Machine-learning estimates (not first-principles results)

compound; functional; remark; result
a-As25Ge11Ga17Te47; ML-r2SCAN+D3; a learned potential made the glass; predicted energy gap excluding band tails 1.13 eV
a-Al0.56Si0.44O1.382N0.225; ML-r2SCAN; a learned potential made the glass; predicted E_gap (incl. tail states) 3.71 eV
a-Ge16Ga25As12Se47; ML-r2SCAN+D3; a learned potential made the glass; predicted energy gap excluding band tails 1.73 eV
amorphous 86.4SiO2–7.4Y2O3–6.2Al2O3 (mol%); ML-HSE06; a learned potential made the glass; predicted E_gap (incl. tail states) 5.97 eV
amorphous 33.3Al2O3–58.2SiO2–8.5La2O3 (mol%); ML-HSE06; a learned potential made the glass; predicted E_gap (incl. tail states) 5.57 eV
amorphous Sb34Se37S29; ML-HSE06; a learned potential made the glass; predicted energy gap excluding band tails 1.65 eV
a-Se11Te89; ML-HSE06; a learned potential made the glass; predicted energy gap excluding band tails 1.12 eV
a-Sb32S68; ML-r2SCAN+D3; a learned potential made the glass; predicted energy gap excluding band tails 1.46 eV
amorphous 68.4SiO2–19.1Al2O3–12.5Y2O3 (mol%); ML-HSE06; a learned potential made the glass; predicted E_gap (incl. tail states) 5.75 eV
amorphous Si94Os6 oxynitride with 16% N; ML-HSE06; a learned potential made the glass; predicted E_gap (incl. tail states) 4.10 eV
amorphous Si78S22 oxide; ML-HSE06; a learned potential made the glass; predicted E_gap (incl. tail states) 6.05 eV
a-Ge8Se51Te41; ML-r2SCAN+D3; a learned potential made the glass; predicted energy gap excluding band tails 1.14 eV
amorphous 55.1SiO2–24.6Y2O3–20.3Sc2O3 (mol%); ML-HSE06; a learned potential made the glass; predicted E_gap (incl. tail states) 5.59 eV
amorphous Ge28Si6S66; ML-r2SCAN+D3; a learned potential made the glass; predicted energy gap excluding band tails 2.36 eV
amorphous 59.1Al2O3–14.8Y2O3–26.1SiO2 (mol%); ML-HSE06; a learned potential made the glass; predicted E_gap (incl. tail states) 5.42 eV
amorphous Ge16S73Te11; ML-HSE06; a learned potential made the glass; predicted energy gap excluding band tails 2.55 eV
a-As17Sb25Se58; ML-r2SCAN+D3; a learned potential made the glass; predicted energy gap excluding band tails 1.49 eV
amorphous Al52Sb30Y18 oxynitride with 19% N; ML-r2SCAN; a learned potential made the glass; predicted E_gap (incl. tail states) 2.73 eV
amorphous 58.3TiO2–37.5SiO2–4.2Ta2O5 (mol%); ML-HSE06; a learned potential made the glass; predicted E_gap (incl. tail states) 4.27 eV
amorphous 72.6SiO2–24.8Al2O3–2.5Ta2O5 (mol%); ML-HSE06; a learned potential made the glass; predicted E_gap (incl. tail states) 5.59 eV
a-Sb18Ga16As14Se52; ML-HSE06; a learned potential made the glass; predicted energy gap excluding band tails 2.00 eV
a-Si0.36Sr0.32Y0.32O1.409N0.074; ML-r2SCAN; a learned potential made the glass; predicted E_gap (incl. tail states) 3.75 eV
amorphous 65.9SiO2–19.8La2O3–14.4TiO2 (mol%); ML-r2SCAN; a learned potential made the glass; predicted E_gap (incl. tail states) 3.56 eV
amorphous Sb27S73; ML-r2SCAN+D3; a learned potential made the glass; predicted energy gap excluding band tails 1.41 eV
amorphous 29.3Y2O3–49.6SiO2–21.1Al2O3 (mol%); ML-HSE06; a learned potential made the glass; predicted E_gap (incl. tail states) 5.58 eV
a-Si0.58Y0.3Al0.12O1.069N0.48; ML-r2SCAN; a learned potential made the glass; predicted E_gap (incl. tail states) 3.62 eV
amorphous 74.9SiO2–17Y2O3–8.2MgO (mol%); ML-r2SCAN; a learned potential made the glass; predicted E_gap (incl. tail states) 4.68 eV
amorphous As10Sb9S9Te72; ML-r2SCAN+D3; a learned potential made the glass; predicted energy gap excluding band tails 0.92 eV
a-Si0.7Ti0.23Y0.07O1.087N0.585; ML-r2SCAN; a learned potential made the glass; predicted E_gap (incl. tail states) 2.06 eV
amorphous 39.3Al2O3–44.4MgO–8.9Ta2O5–7.4TiO2 (mol%); ML-HSE06; a learned potential made the glass; predicted E_gap (incl. tail states) 4.82 eV
a-Si0.38Y0.32La0.3O0.953N0.491; ML-r2SCAN; a learned potential made the glass; predicted E_gap (incl. tail states) 3.07 eV
amorphous 38.9Ta2O5–48.6MgO–12.5GeO2 (mol%); ML-HSE06; a learned potential made the glass; predicted E_gap (incl. tail states) 4.84 eV